Q: What does ML-r²SCAN+U give for Os2IrO5 in Pmn21, #31?
A: The N(E_F) is 0.48 per eV per atom.

Task: estimate the ML-r2SCAN meta-GGA result for InPdIr2Sc4 in R-3m, #166.
Answer: ε″ (interband, 1 eV) 30

Task: estimate the ML-r2SCAN meta-GGA result for NiMoSc6 in I4/mmm, #139.
Answer: visible light transmittance of a 10 nm film 30 %

Q: What does ML-r2SCAN meta-GGA give for Pb4CuMo2O14H6 in P-1, #2?
A: The estimated slope of the minimum direct gap vs. ln(V/V_0) is 1.4 eV.

Task: estimate the ML-r2SCAN meta-GGA result for MgLa2Si3 in Fmmm, #69.
Answer: ε″ (interband, 5 eV) 9

Q: What does ML-r2SCAN meta-GGA give for PtY2As2 in P63/mmc, #194?
A: The product of electrical resistivity ρ and carrier mean free path λ is 53 ×10⁻¹⁶ Ω m².

Task: estimate the ML-r²SCAN+U result for CoMg14CaO16 in R-3m, #166.
Answer: energy of the next same-spin conduction band above the lowest conduction band 0.7 eV

Task: estimate the ML-r2SCAN meta-GGA result for ZrSi3Te3O14 in Ia-3, #206.
Answer: estimated volume deformation potential of the band gap a_V -0.8 eV